Estimated by a model fitted to DFT

1. 4H-carborundum (P63mc, #186), Sc–P defect pair (Sc(C)–P(C)): ML-estimated hybrid DFT (HSE06) pairing energy (isolated defects minus complex) for P(C) (q = +1) + Sc(C) (q = +2) -> (P(C)–Sc(C)) (q = +3) -0.5 eV
2. wurtzite aluminium nitride, vacancy–Ba defect pair (v(N)–Ba(Al)): estimated hybrid DFT (HSE06) pairing energy (isolated defects minus complex) for Ba(Al) (q = -1) + v(N) (q = -1) -> (Ba(Al)–v(N)) (q = -2) 1.71 eV